Surrogate-model predictions

IrO₂(110) on YPO₄(110)
functional: ML-estimated r²SCAN+rVV10
remark: this method failed a lab check: work of separation
work of separation: 1.2 J/m²

K(110) bonded to Mg-terminated aluminium diboride-structured MgB₂(0001)
functional: ML-estimated r²SCAN+rVV10
remark: this method has passed no lab check, and failed one on pairs that react
work of separation: 0.57 J/m²

LaMg₃(100) on LuMg(100)
functional: ML-estimated r²SCAN+rVV10
work of separation: 2.4 J/m²

Fm-3m Rh(111) on P21/c MoO2(010)
functional: ML-estimated r²SCAN+rVV10
work of separation: 1.99 J/m²